Machine-learning estimates, not calculations

{"formula": "Fm-3m HoS(100) on R-3m Sr2NBr(10-11)", "xc": "ML-r2SCAN+rVV10", "remark": "this method failed a lab check: work of separation", "ideal work of separation [J/m2]": 0.68}
{"formula": "cubic V₃Si (111)/orthorhombic YSi (010) junction", "xc": "ML-r2SCAN+rVV10", "ideal work of separation [J/m2]": 2.39}
{"formula": "cubic MgAg (100)/tetragonal BaHI (001) junction", "xc": "ML-r2SCAN+rVV10", "remark": "this method failed a lab check: work of separation", "ideal work of separation [J/m2]": 0.33}
{"formula": "tetragonal Mo₅Si₃ (110)/cubic Ta₃Al₂C (100) junction", "xc": "ML-r2SCAN+rVV10", "ideal work of separation [J/m2]": 4.42}
{"formula": "trigonal Sc₂C (011̄1)/cubic Nb (110) junction", "xc": "ML-r2SCAN+rVV10", "ideal work of separation [J/m2]": 2.99}
{"formula": "P42/mnm SnO2(110) on P21/m HfSe3(001)", "xc": "ML-r2SCAN+rVV10", "ideal work of separation [J/m2]": 0.34}
{"formula": "cubic SrTl (110)/cubic ScNi₂ (100) junction", "xc": "ML-r2SCAN+rVV10", "ideal work of separation [J/m2]": 2.05}
{"formula": "orthorhombic Cu₃Sn (021)/hexagonal Ho (101̄1) junction", "xc": "ML-r2SCAN+rVV10", "ideal work of separation [J/m2]": 2.74}